Surrogate-model predictions

{"formula": "hexagonal Cr2AlC(10-10) on top of orthorhombic ScGe(001)", "xc": "ML-predicted r2SCAN+rVV10", "work of separation [J/m²]": 1.8}
{"formula": "face-centered cubic Pd(111) on top of hexagonal MoSe2(0001)", "xc": "ML-predicted r2SCAN+rVV10", "remark": "this method failed a lab check: work of separation", "work of separation [J/m²]": 1.4}
{"formula": "bct In(110) on top of C54 RuAl2(111)", "xc": "ML-predicted r2SCAN+rVV10", "remark": "this method failed a lab check: work of separation", "work of separation [J/m²]": 1.8}
{"formula": "orthorhombic V6Si5(010) on top of hexagonal Hf(10-11)", "xc": "ML-predicted r2SCAN+rVV10", "work of separation [J/m²]": 4.3}
{"formula": "Fm-3m TiN(100) on Pnma TlF3(010)", "xc": "ML-predicted r2SCAN+rVV10", "remark": "this method failed a lab check: work of separation", "work of separation [J/m²]": 4.1}
{"formula": "tetragonal Nb5Se4(100) on top of hexagonal SrPd5(10-10)", "xc": "ML-predicted r2SCAN+rVV10", "work of separation [J/m²]": 1.6}
{"formula": "P21/m NbSe3(001) on R-3m Ba2NF(0001)", "xc": "ML-predicted r2SCAN+rVV10", "remark": "this method failed a lab check: work of separation", "work of separation [J/m²]": 0.6}
{"formula": "Pd(001) in contact with V-terminated V3Si(001)", "xc": "ML-predicted r2SCAN+rVV10", "remark": "this method has passed no lab check, and failed one on pairs that react", "work of separation [J/m²]": 5}
{"formula": "monoclinic MoO2(10-1) on top of monoclinic MgV2O6(001)", "xc": "ML-predicted r2SCAN+rVV10", "remark": "this method failed a lab check: work of separation", "work of separation [J/m²]": 0.4}
{"formula": "I4/mcm CuAl2(101) on Fm-3m PrN(100)", "xc": "ML-predicted r2SCAN+rVV10", "remark": "this method failed a lab check: work of separation", "work of separation [J/m²]": 1.6}
{"formula": "P63/mmc Os(0001) on F-43m GaAs(100)", "xc": "ML-predicted r2SCAN+rVV10", "remark": "this method failed a lab check: work of separation", "work of separation [J/m²]": 3.1}
{"formula": "cubic LuPd(111) on top of rhombohedral CsICl2(01-12)", "xc": "ML-predicted r2SCAN+rVV10", "remark": "this method failed a lab check: work of separation", "work of separation [J/m²]": 2.5}
{"formula": "tetragonal Cs2HgO2(110) on top of orthorhombic Nd2S3(101)", "xc": "ML-predicted r2SCAN+rVV10", "work of separation [J/m²]": 0.9}
{"formula": "marcasite-type NiSb2(110) on top of tetragonal ZnGeP2(110)", "xc": "ML-predicted r2SCAN+rVV10", "remark": "this method failed a lab check: work of separation", "work of separation [J/m²]": 1.4}
{"formula": "PbFCl-type LaSF(001) on top of cubic AgCl(100)", "xc": "ML-predicted r2SCAN+rVV10", "work of separation [J/m²]": 0.9}
{"formula": "B2 PrCd(111) on top of cubic TiIr3(111)", "xc": "ML-predicted r2SCAN+rVV10", "work of separation [J/m²]": 3.4}
{"formula": "delafossite PtCoO2(01-12) on top of CsCl-type PrMg(110)", "xc": "ML-predicted r2SCAN+rVV10", "work of separation [J/m²]": 3.3}
{"formula": "orthorhombic ZrPtGe(101) on top of orthorhombic Ag2SO4(001)", "xc": "ML-predicted r2SCAN+rVV10", "remark": "this method failed a lab check: work of separation", "work of separation [J/m²]": 2.2}
{"formula": "face-centered cubic Rh(111) on top of monoclinic Pd5B2(201)", "xc": "ML-predicted r2SCAN+rVV10", "work of separation [J/m²]": 3.8}
{"formula": "Pm-3n V3Sn(100) on Pm-3m YZn(110)", "xc": "ML-predicted r2SCAN+rVV10", "work of separation [J/m²]": 2.7}
{"formula": "hexagonal Hf2S(10-12) on top of hexagonal Zn(0001)", "xc": "ML-predicted r2SCAN+rVV10", "work of separation [J/m²]": 2.6}
{"formula": "K(110) in contact with PbWO4(101)", "xc": "ML-predicted r2SCAN+rVV10", "remark": "this method failed a lab check: a work of adhesion's change between two substrates", "work of separation [J/m²]": 0.8}
{"formula": "orthorhombic RuB2(110) on top of orthorhombic Ti6Ge5(010)", "xc": "ML-predicted r2SCAN+rVV10", "work of separation [J/m²]": 3.4}
{"formula": "α-Ta(100) on top of PbFCl-type LaSF(001)", "xc": "ML-predicted r2SCAN+rVV10", "remark": "this method failed a lab check: work of separation", "work of separation [J/m²]": 1.8}
{"formula": "cubic FeSi(110) on top of cubic BN(110)", "xc": "ML-predicted r2SCAN+rVV10", "work of separation [J/m²]": 2}
{"formula": "hexagonal NiSb(10-11) on top of orthorhombic ZrGe2(021)", "xc": "ML-predicted r2SCAN+rVV10", "work of separation [J/m²]": 2.1}
{"formula": "P6/mmm MgB2(10-10) on P6222 NbSi2(0001)", "xc": "ML-predicted r2SCAN+rVV10", "work of separation [J/m²]": 3.5}
{"formula": "orthorhombic MoP2(010) on top of orthorhombic Ni3B(001)", "xc": "ML-predicted r2SCAN+rVV10", "work of separation [J/m²]": 4.2}
{"formula": "CaCu5-type YCo5(0001) on top of rhombohedral RbPrSe2(10-14)", "xc": "ML-predicted r2SCAN+rVV10", "remark": "this method failed a lab check: work of separation", "work of separation [J/m²]": 1.5}
{"formula": "Tl(0001) in contact with Sr2TiO4(001)", "xc": "ML-predicted r2SCAN+rVV10", "remark": "this method failed a lab check: a work of adhesion's change between two substrates", "work of separation [J/m²]": 0.5}
{"formula": "hexagonal VP(10-10) on top of tetragonal TaO2(110)", "xc": "ML-predicted r2SCAN+rVV10", "work of separation [J/m²]": 1.4}
{"formula": "monoclinic BiO2(001) on top of cubic CdF2(111)", "xc": "ML-predicted r2SCAN+rVV10", "work of separation [J/m²]": 0.8}